Estimates, from a fitted model

For each compound: ML-estimated band gap energy [eV]; ML-estimated enthalpy of formation from the elements [eV/at.]; ML-estimated hardness H [GPa]
AlBr5O14 is 4.6, -0.34, 2.60
Na0.6K0.4B15 is 0.44, -0.13, 30.3
Na1.92Ag0.08In2GeSe6 is 2.4, -0.77, 1.78
Sb0.25Ge0.75S is 1.5, -0.34, 1.81
Se3SnSrZn is 1.8, -1.13, 1.88
CsIr3Si2Nb6O25 is 2.3, -2.38, 10.6
Nd2ZrSe5 is 0.9, -1.93, 3.02
Nd2Tm4TiNiO12 is 2.9, -3.52, 9.2
P63mc CdAg6Te4 is 0.73, -0.19, 0.68
Zn0.93Cd0.07Te is 2.2, -0.59, 1.15
Na3Ge3Ag2 is 0.9, -0.15, 2.21
Cu2CdGeS3Se is 1.9, -0.49, 2.97
FeGa2.88Al0.12 is 0.41, -0.21, 6.1
TaKSe6 is 1.5, -0.70, 1.32
Ba2MnOsO5.97Se0.03 is 0.76, -2.29, 8.3
RbP3Bi4O12 is 3.3, -1.99, 4.24